These notes report only estimates from a machine-learned model of what the named methods would give, not calculations or measurements. Some random noise has been added.

The predicted segregation energy (best interface site versus semiconductor bulk, negative values favour pile-up) for Sn occupying one Si site at the Ga (α-gallium)/Si(001) interface (remark: an idealized interface), using estimated r2SCAN, is -0.1 eV.
Method: estimated HSE06; property: neutral-pair binding energy (positive when the pair is more stable than its separate neutral parts); structure: the 1NN complex of Al at an interstitial site with the Zr interstitial in germanium; value: 1.42 eV.
Method: estimated HSE06; property: neutral-pair binding energy (positive when the pair is more stable than its separate neutral parts); structure: an interstitial Fe atom and substitutional W on the Si site side by side in SiGe, ordered as zinc blende (the real alloy is random); value: 2.19 eV.
For a single Ru interstitial at the interface of ScPd3 on Si(001) (remark: an idealized interface), we find the estimated r2SCAN segregation energy to be -2.7 eV.
If you need the best-site segregation energy (interface minus semiconductor interior) for the Ti_i defect at the interface of Hf5Ge3 on Si(001) (remark: an idealized interface), estimated r2SCAN gives -2.3 eV.
For a single Cu interstitial attached to a single C3V defect in silicon, the interstitial trapping energy (energy before capture minus energy after, neutral charge states throughout) at the estimated HSE06 level of theory is about 3.3 eV.
The energy of segregation (dopant at the optimal interface site minus dopant in the semiconductor) obtained with estimated r2SCAN for an interstitial Mn atom at an interface site in the PtGe (MnP type)/Si(001) stack (remark: an idealized interface) is -1.4 eV.
